Estimates for ideal, clean interfaces

formula	method	remark	result
Y3Ge4 (001)/Th (111)	ML-r2SCAN+rVV10	-	work of separation (WoS) 2.06 J/m²
TiH2 (101)/SrO (100)	ML-r2SCAN+rVV10	this method failed a lab check: work of separation	work of separation (WoS) 0.73 J/m²
YbSi2 (11-21)/LuMg (100)	ML-r2SCAN+rVV10	-	work of separation (WoS) 3.1 J/m²
Ru2Si (100)/ScSi (010)	ML-r2SCAN+rVV10	-	work of separation (WoS) 4.53 J/m²
Ir (001)/NbN (001) stack	ML-r2SCAN+rVV10	this method has passed no lab check, and failed one on pairs that react	interfacial cleavage energy 4.18 J/m²
ErSb (100)/SiO2 (001) (I-42d)	ML-r2SCAN+rVV10	this method failed a lab check: work of separation	work of separation (WoS) 1.52 J/m²
TaIrTe4 (001)/BiCuS2 (001)	ML-r2SCAN+rVV10	this method failed a lab check: work of separation	work of separation (WoS) 0.44 J/m²
V2C (010)/ScGe (010)	ML-r2SCAN+rVV10	-	work of separation (WoS) 2.96 J/m²
Cmc21 Sr2Nb2O7(010) on R-3m KSmS2(10-14)	ML-r2SCAN+rVV10	-	work of separation (WoS) 0.77 J/m²
P4/mmm MnPt(110) on I-42d SiO2(100)	ML-r2SCAN+rVV10	this method failed a lab check: work of separation	work of separation (WoS) 1.87 J/m²
Fm-3m TaC(100) on Fd-3m LuIr2(111)	ML-r2SCAN+rVV10	-	work of separation (WoS) 3.23 J/m²
Mo (110)/Ta3B2 (110)	ML-r2SCAN+rVV10	-	work of separation (WoS) 6.92 J/m²
Co2MnSn (100)/FeGa3 (101)	ML-r2SCAN+rVV10	this method failed a lab check: work of separation	work of separation (WoS) 3.6 J/m²
NdB6 (111)/FeSn (0001)	ML-r2SCAN+rVV10	-	work of separation (WoS) 2.53 J/m²
Hf3AlN (010)/SrSn (010)	ML-r2SCAN+rVV10	-	work of separation (WoS) 1.8 J/m²
Os (10-10)/Li2S (110)	ML-r2SCAN+rVV10	this method failed a lab check: work of separation	work of separation (WoS) 1.4 J/m²
Ti(0001) on Sc-ended ScB2(11−21) (aluminium diboride structure)	ML-r2SCAN+rVV10	this method has passed no lab check, and failed one on pairs that react	interfacial cleavage energy 2.94 J/m²
NiAs (10-10)/Ti5Te4 (100)	ML-r2SCAN+rVV10	-	work of separation (WoS) 1.16 J/m²
Cu (111)/HfGe2 (010)	ML-r2SCAN+rVV10	-	work of separation (WoS) 2.91 J/m²
PdTe2 (0001)/ZrTe5 (010)	ML-r2SCAN+rVV10	-	work of separation (WoS) 0.29 J/m²
P4/mmm NbIr(100) on Pbam Bi2Al4O9(010)	ML-r2SCAN+rVV10	this method failed a lab check: work of separation	work of separation (WoS) 2.95 J/m²
hexagonal NbN (10-10)/MgAg (111)	ML-r2SCAN+rVV10	-	work of separation (WoS) 1.71 J/m²
MoO3 (100)/Th2N2Te (103)	ML-r2SCAN+rVV10	-	work of separation (WoS) 0.96 J/m²
YH2 (111)/Cs2GeF6 (111)	ML-r2SCAN+rVV10	this method failed a lab check: work of separation	work of separation (WoS) 0.21 J/m²